{"compound": "CuAu(101) on NaF(110) (rock salt structure)", "method": "ML-r2SCAN+rVV10 with HSE06 band edges", "E_c − E_F at the interface [eV]": 3.90}
{"compound": "Ir(001)–rock salt-structured KBr(110) interface", "method": "ML-r2SCAN+rVV10 with HSE06 band edges", "E_c − E_F at the interface [eV]": 2.47}
{"compound": "Ir(001) on Si2N2O(010) (sinoite structure)", "method": "ML-r2SCAN+rVV10 with HSE06 band edges", "E_c − E_F at the interface [eV]": 4.46}
{"compound": "Rh(111) on Y2SiO5(001) (X2 oxyorthosilicate structure)", "method": "ML-r2SCAN+rVV10 with HSE06 band edges", "E_c − E_F at the interface [eV]": 3.71}
{"compound": "Rh(001)–rutile-structured MgF2(110) interface", "method": "ML-r2SCAN+rVV10 with HSE06 band edges", "E_c − E_F at the interface [eV]": 3.33}
{"compound": "V(110)–zabuyelite-structured Li2CO3(001) interface", "method": "ML-r2SCAN+rVV10 with HSE06 band edges", "E_c − E_F at the interface [eV]": 2.58}
{"compound": "NiAl(110)–wolframite-structured ZnWO4(010) interface", "method": "ML-r2SCAN+rVV10 with HSE06 band edges", "E_c − E_F at the interface [eV]": 0.41}
{"compound": "TiAl(101)–scheelite-structured HfGeO4(112) interface", "method": "ML-r2SCAN+rVV10 with HSE06 band edges", "E_c − E_F at the interface [eV]": 2.08}
{"compound": "Al(111)–Sr-terminated orthorhombic perovskite-structured SrHfO3(010) interface", "method": "ML-r2SCAN+rVV10 with HSE06 band edges", "E_c − E_F at the interface [eV]": 1.41}
{"compound": "Co(0001) on GaPO4(01−12) (berlinite structure)", "method": "ML-r2SCAN+rVV10 with HSE06 band edges", "E_c − E_F at the interface [eV]": 2.60}
{"compound": "Pt(001)–orthorhombic perovskite-structured YAlO3(001) interface", "method": "ML-r2SCAN+rVV10 with HSE06 band edges", "E_c − E_F at the interface [eV]": 4.24}
{"compound": "Ir(111)–rock salt-structured NaCl(110) interface", "method": "ML-r2SCAN+rVV10 with HSE06 band edges", "E_c − E_F at the interface [eV]": 3.23}
{"compound": "TiAl(101)–zircon-structured ZrSiO4(101) interface", "method": "ML-r2SCAN+rVV10 with HSE06 band edges", "E_c − E_F at the interface [eV]": 2.05}
{"compound": "Mo(110)–wurtzite-structured AlN(11−20) interface", "method": "ML-r2SCAN+rVV10 with HSE06 band edges", "E_c − E_F at the interface [eV]": 2.68}
{"compound": "In(101) on Y2SiO5(001) (X2 oxyorthosilicate structure)", "method": "ML-r2SCAN+rVV10 with HSE06 band edges", "E_c − E_F at the interface [eV]": 2.80}
{"compound": "Cu(001)–Ca-terminated orthorhombic perovskite-structured CaZrO3(010) interface", "method": "ML-r2SCAN+rVV10 with HSE06 band edges", "E_c − E_F at the interface [eV]": 1.98}
{"compound": "Pt(001)–GeO2(110) (rutile type) interface", "method": "ML-r2SCAN+rVV10 with HSE06 band edges", "E_c − E_F at the interface [eV]": 1.05}
{"compound": "V(110)–β-NaFeO2-structured MgSiN2(100) interface", "method": "ML-r2SCAN+rVV10 with HSE06 band edges", "E_c − E_F at the interface [eV]": 2.52}
{"compound": "Pb(111)–wolframite-structured InTaO4(−111) interface", "method": "ML-r2SCAN+rVV10 with HSE06 band edges", "E_c − E_F at the interface [eV]": 1.91}
{"compound": "Pb(111) on LaScO3(010) (orthorhombic perovskite structure)", "method": "ML-r2SCAN+rVV10 with HSE06 band edges", "E_c − E_F at the interface [eV]": 2.66}
{"compound": "Zr(0001)–orthorhombic perovskite-structured CaZrO3(001) interface", "method": "ML-r2SCAN+rVV10 with HSE06 band edges", "E_c − E_F at the interface [eV]": 0.88}
{"compound": "Co(0001)–Ti-terminated tetragonal perovskite-structured PbTiO3(100) interface", "method": "ML-r2SCAN+rVV10 with HSE06 band edges", "E_c − E_F at the interface [eV]": 0.80}
{"compound": "Cd(0001)–Al2O3(0001) (corundum type) interface", "method": "ML-r2SCAN+rVV10 with HSE06 band edges", "E_c − E_F at the interface [eV]": 4.86}
{"compound": "TiN(001) on Si3N4(10−10) (β-silicon nitride structure)", "method": "ML-r2SCAN+rVV10 with HSE06 band edges", "E_c − E_F at the interface [eV]": 3.22}